Throughout this document, values are a machine-learned model's estimates of what the named functional would produce, not calculations or measurements. Some random noise has been added.

This section concerns the Bi_Si substitutional defect at the interface of NbCr2 (relaxed from COD 1524739) on Si(001) (remark: an idealized interface), whose segregation energy (best interface site versus semiconductor bulk, negative values favour pile-up) in surrogate r2SCAN is -2.05 eV.
The table lists the surrogate r2SCAN bulk-to-interface segregation energy for a single Cu interstitial placed at the Ga-on-Ge(001) interface (remark: an idealized interface) as about -1.8 eV.
Surrogate r2SCAN puts the segregation energy (best interface site versus semiconductor bulk, negative values favour pile-up) for an extra Al atom between lattice sites at the Si(111) face beneath a layer of Sb (remark: an idealized interface) at about -2.6 eV.
The short answer is that the surrogate r2SCAN segregation energy per atom (most stable interface position minus a position inside the semiconductor) for the In-on-Ge substitution sitting between the Hf2Si film and the Ge(001) surface (remark: an idealized interface) is -1.24 eV.
With the surrogate r2SCAN functional, the energy of segregation (dopant at the optimal interface site minus dopant in the semiconductor) for substitutional B at the WB2/Si(111) interface (remark: an idealized interface) works out to -0.21 eV.
The surrogate r2SCAN value of the segregation energy (energy change on moving the dopant from inside the semiconductor to its most stable interface site) for the Ru interstitial at the interface of amorphous Ta0.8B0.2O2.3 on Si3Ge(001) (remark: an idealized interface; a learned potential made the glass) is -1.0 eV.
